# A fitted model's guesses for real and hypothetical materials (not calculations)

Calculations on monoclinic Rb3LaBi2S6 [C2/m, #12] with ML-HSE06 hybrid DFT yield an estimated energy band gap of 3.0 eV.
With ML-r2SCAN+rVV10, we obtain for the (114) facet of tetragonal NdHf3S6 [I4_1/amd, #141] a workfunction of 3.8 eV.
With ML-DFT-LDA, we obtain for the (10-10) facet of hexagonal CdScSi2N2 [P6_3/mmc, #194] a workfunction of 4.0 eV.
Calculations on the (100) facet of tetragonal MnCuAl2 [P4/mmm, #123] with ML-r2SCAN meta-GGA yield a surface energy σ of 1.7 J/m2.
With ML-HSE06 with spin–orbit coupling, we obtain for the InP1−xSbx (x = 0.9375)/MgTe heterojunction, coherently strained to (110)-oriented CdTe (remark: this method failed a lab check) a ΔEc (second layer relative to the first layer) of 1.4 eV.
With ML-r2SCAN meta-GGA, we obtain for hexagonal Na8TiO6 [P6_3cm, #185] an estimated energy band gap of 2.7 eV.
Calculations on CoPaSn2O8 [C2/m] with ML-HSE06 hybrid DFT yield an estimated energy band gap of 2.9 eV.
With ML-r2SCAN meta-GGA, we obtain for the (110) surface of ZrTaNbIr [F-43m] a surface energy σ of 2.3 J/m2.